Estimated by a model fitted to DFT

At the surrogate HSE06 level, Li occupying one Hf site directly beside the Ti_Hf substitutional defect in monoclinic HfO2 [P21/c] shows a complex binding energy, Li_Hf(-3) + Ti_Hf(-1) → Li_Hf–Ti_Hf(-4) of -0.47 eV.
According to ML-estimated HSE06, In on the C site paired with an extra, interstitial Cl atom in 4H-SiC has an energy released by the reaction In_C(+1) + Cl_i(+1) → In_C–Cl_i(+2) of 0.52 eV.